| formula | symmetry | case | method | remark | result |
|---|---|---|---|---|---|
| InP₀.₅₆₂₅As₀.₄₃₇₅/Al₀.₀₆₂₅In₀.₉₃₇₅As heterostructure, pseudomorphic on InP(001) | - | - | ML-HSE06 + SOC | - | estimated energy gap of In₀.₉₃₇₅Al₀.₀₆₂₅As 0.474 eV |
| MnSn2Se4 | R-3m | - | ML-r²SCAN+rVV10 | - | mass density 5.78 g/cc |
| rhombohedral BiInSe₃ | R3m, no. 160 | N at the Se position, at the allowed chemical potentials that minimize its formation energy | ML-r²SCAN+rVV10 with HSE06 band edges | further charges may be stable | formation energy in the +1 charge state with the Fermi level at the valence band maximum 3.66 eV |
| tetragonal RhPt₉Ga₂ | P4/mmm, no. 123 | - | ML-r2SCAN | - | elastic anisotropy index Aᵁ 0.35 |
| cubic SnFeGe | F-43m, no. 216 | - | ML-r2SCAN | - | inverse volume compressibility 74 GPa |
| orthorhombic Pr₂SiO₄Te | - | absolute temperature 300 K | ML-r2SCAN | - | median heat-carrier speed 2.28 km s⁻¹ |
| triclinic CaTi₂O₂N₂ | P1, no. 1 | - | ML-r2SCAN | - | glass limit of κ_lat 1.79 W/(m·K) |
| Mo₂N/4H-SiC(000-1) Schottky junction | - | - | ML-r²SCAN with HSE06 band edges | this method failed a lab check | Schottky barrier height for holes 1.52 eV |
| triclinic AlVSi₇O₁₈ | P1, no. 1 | - | ML-HSE06 | - | Δn 0.026 |
| triclinic PrGd₂Te₃BrF₂ | P-1, no. 2 | - | ML-r2SCAN | - | hole mass parallel to the c-axis 2.27 m_0 |
| monoclinic La₃Au₄Ga₇ | C2/m, no. 12 | - | ML-r2SCAN | - | L* value 82.9 |
| Pb3Be4Sb4 | P-6 | - | ML-r2SCAN | - | interband ε_2 at 5 eV 7.93 |